Surrogate-model predictions

compound & symmetry & system & method & remark & result \\
\hline
monoclinic ordered Hf$_{0.5}$Zr$_{0.5}$O$_2$ & Pc & carbon substitutional on oxygen next to a sodium interstitial, alloy with ordered site occupancy & surrogate HSE & shallow levels aren't counted & transition level above valence band (-1/-3) 5.53 eV \\
m-hafnium dioxide & - & cadmium substitutional on hafnium next to an oxygen-on-hafnium antisite defect & surrogate HSE & shallow levels aren't counted & transition level above valence band (+2/+1) 0.69 eV \\
alpha-aluminium oxide & R$\bar{3}$c & gallium substitutional on aluminum next to a lutetium substitutional on aluminum & surrogate HSE & shallow levels aren't counted & transition level above valence band (+1/0) 0.42 eV \\
4H-silicon carbide & - & lithium interstitial next to an oxygen interstitial & ML-predicted HSE & shallow levels aren't counted & transition level above valence band (+1/-1) 2.14 eV \\
wurtzite aluminum nitride & P6$_3$mc & tin substitutional on aluminum next to a zirconium substitutional on aluminum & surrogate HSE & shallow levels aren't counted & transition level above valence band (-1/-2) 5.36 eV \\